Approximate values from a learned model for real and hypothetical materials:

Task: estimate the ML-r2SCAN+rVV10 result for a fcc Al(100)/trigonal La2O2S(0001) stack, lattice match 2 (remark: this method failed a lab check).
Answer: work of separation per unit area 0.96 J/m2

Task: estimate the ML-r2SCAN+rVV10 with HSE06 band edges result for single-layer MoTe2 supported on NbS2 (remark: this method failed a lab check).
Answer: n-type barrier height 1.41 eV

Q: What does ML-HSE06 + spin-orbit coupling give for the GaAs0.0625P0.3125Sb0.625–AlAsSb (43.75% Sb) heterointerface, strained to InP (001) (remark: this method failed a lab check)?
A: The conduction band offset (second layer relative to the first layer) is 0.13 eV.

Q: What does ML-r²SCAN give for NpCo2Ge2 (neptunium cobalt germanide) [I4/mmm]?
A: The intrinsic resistivity at 300 K is 29.6 μΩ cm.

Task: estimate the ML-r²SCAN result for Sc3Os on amorphous Al2O3 (remark: a learned potential made the glass).
Answer: work of adhesion W_ad for rigid separation 3.56 J/m2

Q: What does ML-r²SCAN give for GaTi on an a-HfO2 substrate (remark: a learned potential made the glass; this method failed a lab check)?
A: The Φ_m,eff is 3.78 eV.

Task: estimate the ML-r2SCAN+rVV10 result for melt-quenched amorphous LaOxNy (N/(N+O) = 0.06) (remark: a learned potential made the glass).
Answer: density 6.16 g/cm³

Task: estimate the ML-r2SCAN with HSE06 band edges result for a F vacancy in BaNiF6 (barium nickel fluoride) [R-3m] (at the defect's most favorable μ limit) (remark: further charges may be stable).
Answer: ΔH_f (E_F = E_VBM + E_g/2) 0.71 eV